Machine-learning estimates, not calculations

Formula; Space group; Case; Functional; Binding energy of the complex (> 0 is attractive) for P_Hf• + Co_i•• -> (P_Hf–Co_i)••• [eV]
monoclinic HfO2; P21/c; P on Hf's site next to interstitial Co; ML-HSE; 0.38